Estimated by a model fitted to DFT

Task: estimate the surrogate r²SCAN+rVV10 result for a film of Cu2SnTe3(010) on Ti2N(111).
Answer: interfacial work of separation 2.42 J m-2

Task: estimate the surrogate r²SCAN+rVV10 result for a film of FeAl6(100) on CsH(100) (remark: this method failed a lab check: work of separation).
Answer: interfacial work of separation 0.64 J m-2

Q: What does surrogate r²SCAN+rVV10 give for a film of LaH2(110) on SrHg(100)?
A: The interfacial work of separation is 1.1 J m-2.

Q: What does surrogate r²SCAN+rVV10 give for a film of HfMo2(111) on TbHg(111)?
A: The interfacial work of separation is 4 J m-2.

Task: estimate the surrogate r²SCAN+rVV10 result for a film of Dy(10-11) on KCl(100) (remark: this method failed a lab check: work of separation).
Answer: interfacial work of separation 0.35 J m-2

Task: estimate the surrogate r²SCAN+rVV10 result for a film of Nb5Ge3(110) on BaPd(111).
Answer: interfacial work of separation 2.19 J m-2

Task: estimate the surrogate r²SCAN+rVV10 result for a film of Hf(10-11) on Ta2C(0001).
Answer: interfacial work of separation 4.51 J m-2

Task: estimate the surrogate r²SCAN+rVV10 result for P63/mmc Ta2GaC(0001) on Cmcm ScSi(010).
Answer: interfacial work of separation 3.17 J m-2

Task: estimate the surrogate r²SCAN+rVV10 result for a film of ScSe(100) on TiRu(100).
Answer: interfacial work of separation 2.62 J m-2

Task: estimate the surrogate r²SCAN+rVV10 result for a film of V6C5(0001) on Nb5Ge3(110).
Answer: interfacial work of separation 5.3 J m-2

Q: What does surrogate r²SCAN+rVV10 give for Fd-3m ZrW2(111) on Fm-3m Ni(111)?
A: The interfacial work of separation is 5.06 J m-2.

Task: estimate the surrogate r²SCAN+rVV10 result for a film of MgAg(110) on RuSb2(110) (remark: this method failed a lab check: work of separation).
Answer: interfacial work of separation 1.57 J m-2

Q: What does surrogate r²SCAN+rVV10 give for a film of Bi3Se4(0001) on PrMg(100)?
A: The interfacial work of separation is 2.73 J m-2.

Q: What does surrogate r²SCAN+rVV10 give for P6/mmm SrPd5(10-10) on P212121 BeO2H2(011) (remark: this method failed a lab check: work of separation)?
A: The interfacial work of separation is 0.65 J m-2.

Task: estimate the surrogate r²SCAN+rVV10 result for a film of NbAs(103) on In2Ge2O7(110) (remark: this method failed a lab check: work of separation).
Answer: interfacial work of separation 1.24 J m-2

Task: estimate the surrogate r²SCAN+rVV10 result for a film of Bi(0001) on AlAs(111)A (remark: this method failed a lab check: work of separation).
Answer: interfacial work of separation 0.63 J m-2

Q: What does surrogate r²SCAN+rVV10 give for a film of Nb3Au(100) on Hf5Te4(110)?
A: The interfacial work of separation is 2.09 J m-2.

Q: What does surrogate r²SCAN+rVV10 give for Mg(0001) on top of polar orthorhombic hafnia-structured ZrO2(110) (remark: this method failed a lab check: a work of adhesion's change between two substrates)?
A: The interfacial work of separation is 1.12 J m-2.

Q: What does surrogate r²SCAN+rVV10 give for La(111) on top of CoSi2(111) (remark: this method has passed no lab check, and failed one on pairs that react)?
A: The interfacial work of separation is 3.49 J m-2.

Q: What does surrogate r²SCAN+rVV10 give for Cmc21 MoP2(010) on Fm-3m InTe(100)?
A: The interfacial work of separation is 0.72 J m-2.

Task: estimate the surrogate r²SCAN+rVV10 result for Cu(001) on top of WO3(001) (remark: this method failed a lab check: a work of adhesion's change between two substrates).
Answer: interfacial work of separation 0.88 J m-2

Task: estimate the surrogate r²SCAN+rVV10 result for a film of ThRh3(110) on NbB(010).
Answer: interfacial work of separation 5.36 J m-2

Task: estimate the surrogate r²SCAN+rVV10 result for a film of RuSb2(110) on Er2O2Se(01-11).
Answer: interfacial work of separation 0.47 J m-2

Q: What does surrogate r²SCAN+rVV10 give for P4/mmm PdHg(101) on Cmcm TaB(010)?
A: The interfacial work of separation is 3.61 J m-2.